Estimates, from a fitted model

# ML-estimated band gap [eV]; ML-estimated atomic volume [Å³]
ZnIn2Se0.95Te3.05: 1.5 31
Rb2La2CdS5: 3.3 29
Ba4NaIn5Se12: 2.2 29
DyISe: 2.9 34
In2GaSb3: 0.28 32
cubic In0.08Ga0.92As [F-43m]: 1.3 23
YSbS2O2: 2.3 18.9
trigonal B8.64P0.36In3O2 [P-3m1]: 1.8 11.0